Surrogate-model predictions for possibly hypothetical materials (not calculations).

Crystal  Symmetry  Case  Theory  Migration barrier [eV]
barium calcium tungsten oxide (Ba₂CaWO₆)  I4/m  oxygen diffusion via vacancies, ion charge: -2, path: the easiest  ML-r²SCAN on a learned potential's paths  0.75
Zr₂TiSiO₈  P2  migration of the titanium interstitial, ion charge: 3, path: the easiest  ML-HSE06 on a learned potential's paths  1.55
chromium(VI) oxide (CrO₃)  Pmc2₁  oxygen diffusion via vacancies, ion charge: -2, path: the easiest  ML-HSE06 on a learned potential's paths  0.76
Na₅Li₅SbAsO₁₀  P31c  oxygen diffusion via vacancies, ion charge: 2, path: the easiest  ML-r²SCAN on a learned potential's paths  0.95
UB₆O₁₂  R3̄  migration of the oxygen interstitial, path: the easiest  ML-HSE06 on a learned potential's paths  1.03
Sc4CrC3  P63/mmc  Cr migration by the interstitial mechanism, path: the easiest  ML-r²SCAN on a learned potential's paths  0.94
chromium titanium oxide (CrTi₂₃O₄₈)  P1  chromium diffusion via vacancies, ion charge: 3, path: the easiest  ML-HSE06 on a learned potential's paths  2.59
sodium copper sulfide (NaCuS)  Pnma  migration of the sodium interstitial, ion charge: 1, path: the easiest  ML-r²SCAN on a learned potential's paths  0.19
SrPo₄Te₃  Pm3̄m  strontium diffusion via vacancies, ion charge: 3, path: the easiest  ML-HSE06 on a learned potential's paths  1.24
Cs₂Bi₂(SeO₃)₃F₂  Cm  migration of the fluorine interstitial, ion charge: -1, path: the easiest  ML-r²SCAN on a learned potential's paths  0.32
NaFe₃Cr₆Si₆O₂₁(BO₃)₃F  R3m  migration of the fluorine interstitial, ion charge: -1, path: the easiest  ML-r²SCAN+U on a learned potential's paths  1.24
barium monoselenide (BaSe)  F4̄3m  migration of the selenium interstitial, path: the easiest  ML-r²SCAN on a learned potential's paths  0.43
magnesium hafnium nitride (Mg₄HfN₄)  Pbam  migration of the magnesium interstitial, ion charge: 3, path: the easiest  ML-r²SCAN on a learned potential's paths  0.81
magnesium bismuth tin nitride (MgBi₂SnN₄)  I4̄2m  migration of the magnesium interstitial, ion charge: 2, path: the easiest  ML-r²SCAN on a learned potential's paths  1.36
Sn9As6OS2  Cm  O migration by the interstitial mechanism, path: the easiest  ML-r²SCAN on a learned potential's paths  0.87
Li2Hg2Se2ICl  Cmce  Li migration by the interstitial mechanism, charge: 1, path: the easiest  ML-HSE06 on a learned potential's paths  0.22
copper cadmium germanium sulfide (Cu₂CdGeS₄)  I4̄  copper diffusion via vacancies, ion charge: 1, path: the easiest  ML-HSE06 on a learned potential's paths  1.03
K₃La(BO₃)₂  Pnnm  boron diffusion via vacancies, ion charge: 2, path: the easiest  ML-r²SCAN on a learned potential's paths  1.27
Y3ScO6  R-3  O migration by the vacancy mechanism, charge: -2, path: the easiest  ML-r²SCAN on a learned potential's paths  0.92
MgSiSb2  I-42d  Mg migration by the interstitial mechanism, charge: 2, path: the easiest  ML-r²SCAN on a learned potential's paths  0.32
ordered In₀.₂₅Al₀.₇₅P  P3̄m1  migration of the aluminum interstitial, ion charge: 3, path: the easiest  ML-HSE06 on a learned potential's paths  1.37
strontium copper oxide (Sr₂Cu₂O₅)  Pnma  oxygen diffusion via vacancies, ion charge: -2, path: the easiest  ML-r²SCAN on a learned potential's paths  0.98
lanthanum molybdenum oxide (LaMoO₃)  P2₁/c  lanthanum diffusion via vacancies, ion charge: 3, path: the easiest  ML-r²SCAN+U on a learned potential's paths  2.62
pyrochlore gadolinium stannate  -  gadolinium diffusion via vacancies, ion charge: 3, path: the easiest  ML-HSE06 on a learned potential's paths  2.89